All results below come from a machine-learned surrogate that estimates what the named method would give; none is a calculation or measurement. Some random noise has been added.

The surrogate r2SCAN data give the interface segregation energy (referenced to the dopant inside the semiconductor, negative if the best interface site attracts it) for a substitutional Mg atom at the interface of Bi on Si(001) (remark: an idealized interface) as -2.2 eV.
System: silicon containing the Mo-on-Si substitution and the Ti interstitial as nearest neighbours; functional: surrogate HSE06; neutral binding energy (referenced to the two isolated neutral defects, positive if pairing is favoured): 1.9 eV.
Our surrogate HSE06 estimate of the stepwise interstitial binding energy for a single Pt interstitial held at a single Zn2V defect in silicon (remark: all defects neutral) is about 3.8 eV.
Within the surrogate HSE06 approximation, the pairwise binding energy for silicon containing Pt at a site normally held by Si and Ni occupying one Si site as nearest neighbours (remark: all defects neutral) takes the value 0.5 eV.
Evaluating the defect-pair binding energy for the O_N substitutional defect in the first coordination shell of the S-on-N substitution in BN (F-43m) (remark: all defects neutral) with surrogate HSE06 gives about 2.0 eV.
Question: For Ir(111) deposited over H at a dose of 1.9e14 cm^-2 on antifluorite-type Na2O(111) (remark: this method failed a lab check: a work of adhesion's change between two substrates), what is the relaxed work of separation (impurity left on the energetically preferred surface) in surrogate r2SCAN+rVV10? Answer: 1.3 J/m².
For a system consisting of Si containing interstitial Pd and an interstitial Ti atom as nearest neighbours, the surrogate HSE06 neutral-pair binding energy (positive when the pair is more stable than its separate neutral parts) is about 1.12 eV.
Going by surrogate HSE06, the neutral-pair binding energy for the nearest-neighbour configuration of one vanadium atom in place of a host Mg atom and one S atom in place of a host O atom in MgO should be 0.6 eV.
The surrogate r2SCAN interfacial segregation energy (energy at the preferred interface site, taking the semiconductor interior as zero) for Sb at a site normally held by Ge at the interface of ZrGe (FeB type) on Ge(001) (remark: an idealized interface) is -1.0 eV.
Our surrogate HSE06 estimate of the pairwise binding energy for one S atom in an interstitial position paired with the vanadium interstitial at nearest-neighbour distance in zinc-blende ZnTe (remark: all defects neutral) is 2.8 eV.
Property: interstitial detachment energy (cost of moving the added interstitial far from the cluster, all species neutral); system: a vacancy with three Sb on neighbouring lattice sites in silicon after capturing an interstitial Ag atom; surrogate HSE06 value: about 2.86 eV.
Property: pair binding energy (neutral charge states, negative if unbound); system: litharge-type SnO with an interstitial H atom sitting right next to one N atom in an interstitial position; surrogate HSE06 value: 2.65 eV.
The entry for a single Zr interstitial and the Co interstitial in adjacent positions in the monoclinic HfO2 lattice records the surrogate HSE06 neutral-pair binding energy as about 0.3 eV.
The surrogate r2SCAN result for the energy of segregation (dopant at the optimal interface site minus dopant in the semiconductor) of H at an interstitial site at the interface between V3Ge and SiGe(110) (remark: an idealized interface) is -1.28 eV.
